Surrogate-model predictions

ML-r2SCAN+rVV10 run on Cmcm Hf3AlN(021) on Pm-3m ThRh3(100) finished: work of separation = 5.92 J/m²
ML-r2SCAN+rVV10 run on P6/mmm YGa₂(0001) with a P6/mmm BaAg₅(10-10) overlayer finished: work of separation = 2.15 J/m²
ML-r2SCAN+rVV10 run on C40-type TaSi₂(11−21)–Ga(010) interface (remark: this method has passed no lab check, and failed one on pairs that react) finished: work of separation = 2.2 J/m²
ML-r2SCAN+rVV10 run on P6₃/mmc Pt₂Si₃(0001) with a C2/m TaAs₂(10-1) overlayer finished: work of separation = 1.56 J/m²